Surrogate-model predictions

{"formula": "beta-gallium oxide", "sg": "C2/m", "case": "complex of a Cu atom occupying a Ga lattice site and a Mo atom occupying a Ga lattice site", "xc": "estimated HSE06", "pair binding energy for Fermi energy at the conduction band edge (positive means attraction) [eV]": 0.15}
{"formula": "2H-MoS2", "sg": "P63/mmc", "case": "Ti on Mo's site next to interstitial Cl", "xc": "ML-estimated HSE06", "pair binding energy for Ti_Mo′ + Clᵢ• → (Ti_Mo-Clᵢ)× (positive means attraction) [eV]": 1.15}
{"formula": "gallium arsenide", "case": "complex of a Cu atom occupying a Ga lattice site and an Y atom occupying a Ga lattice site", "xc": "estimated HSE06", "pair binding energy for Fermi energy at mid-gap (positive means attraction) [eV]": 0.08}
{"formula": "θ-Al2O3", "sg": "C2/m", "case": "C on O's site next to Ga on Al's site", "xc": "ML-HSE06", "pair binding energy for neutral defects (positive means attraction) [eV]": 0.15}
{"formula": "4H-silicon carbide", "case": "complex of a Pt atom occupying a C lattice site and Si on the C site", "xc": "estimated HSE06", "pair binding energy for Pt_C•• + Si_C• → (Pt_C-Si_C)••• (positive means attraction) [eV]": 0.44}
{"formula": "low quartz (silica)", "case": "complex of a Ca atom occupying a Si lattice site and a Li atom occupying a Si lattice site", "xc": "estimated HSE06", "pair binding energy for Ca_Si′ + Li_Si′ → (Ca_Si-Li_Si)′′ (positive means attraction) [eV]": 2.24}
{"formula": "monoclinic hafnium oxide", "case": "complex of a Mg atom occupying a Hf lattice site and an O interstitial", "xc": "ML-predicted HSE06", "pair binding energy for Mg_Hf′′ + Oᵢ′′ → (Mg_Hf-Oᵢ)′′′′ (positive means attraction) [eV]": -0.52}
{"formula": "baddeleyite (zirconia)", "case": "complex of a Be atom occupying a Zr lattice site and a vacancy on the Zr sublattice", "xc": "ML-estimated HSE06", "pair binding energy for Be_Zr′ + V_Zr× → (Be_Zr-V_Zr)′ (positive means attraction) [eV]": 1.34}
{"formula": "2H-tungsten disulfide", "case": "complex of a C atom occupying a S lattice site and a Ti atom occupying a W lattice site", "xc": "surrogate HSE06", "pair binding energy for Fermi energy at mid-gap (positive means attraction) [eV]": -0.16}
{"formula": "alpha-beryllium oxide", "case": "complex of a Ba atom occupying a Be lattice site and a Si atom occupying an O lattice site", "xc": "ML-HSE06", "pair binding energy for Ba_Be× + Si_O′ → (Ba_Be-Si_O)′ (positive means attraction) [eV]": 1.71}
{"formula": "diamond cubic Si", "sg": "Fd-3m", "case": "As on Si's site next to interstitial Fe", "xc": "surrogate HSE06", "pair binding energy for As_Si• + Feᵢ• → (As_Si-Feᵢ)•• (positive means attraction) [eV]": -0.45}
{"formula": "aluminum nitride", "case": "complex of a S atom occupying a N lattice site and O at an interstitial site", "xc": "ML-predicted HSE06", "pair binding energy for Fermi energy at the conduction band edge (positive means attraction) [eV]": 1.13}